Estimates for ideal, clean interfaces

| Compound | Theory | Remark | Ideal work of separation (W_sep) [J m⁻²] |
|---|---|---|---|
| P63/mmc La(0001) on Pm-3m TmMg(100) | ML-estimated r2SCAN+rVV10 | - | 2 |
| Pt(100) with an YPd₃(111) overlayer | ML-estimated r2SCAN+rVV10 | - | 3.9 |
| Pm-3m NbIr3(111) on Fd-3m LaRu2(111) | ML-estimated r2SCAN+rVV10 | - | 3.7 |
| Ru(0001) with a Ru₅Si₃(100) overlayer | ML-estimated r2SCAN+rVV10 | - | 4.9 |
| AlB₂(101̄2) with a bcc W(110) overlayer | ML-estimated r2SCAN+rVV10 | - | 4.1 |
| Ga₄GeO₈(001) with a FeRh(100) overlayer | ML-estimated r2SCAN+rVV10 | this method failed a lab check: work of separation | 2.7 |
| P6222 NbSi2(0001) on C2/m HgCdO2(100) | ML-estimated r2SCAN+rVV10 | this method failed a lab check: work of separation | 2.1 |
| FeSi(110) with a BaAu₂P₄(001) overlayer | ML-estimated r2SCAN+rVV10 | - | 2.3 |